| compound | symmetry | theory | average electron effective mass [m_e] |
|---|---|---|---|
| monoclinic Cs2SeTe2V | C2/m | ML-r²SCAN+rVV10 | 3 |
| monoclinic B2MgS4 | Cc | ML-r2SCAN | 0.7 |
| monoclinic Ba2Cu2NpSe5 | C2/m | ML-r²SCAN+rVV10 | 5 |
| monoclinic GaGe2LiSe6 | Cc | ML-r²SCAN+rVV10 | 0.9 |
| trigonal Ga2Se4V2W | P3m1 | ML-r²SCAN+rVV10 | 0.8 |
| hexagonal AlSe3Y | P61 | ML-r²SCAN+rVV10, without spin-orbit coupling, over all directions | 1.2 |
| monoclinic B4KO6 | C2/m | ML-r2SCAN | 1.7 |
| monoclinic Br4CrF42Gd7K9Sn7 | C2/c | ML-r²SCAN+U+rVV10 | 15 |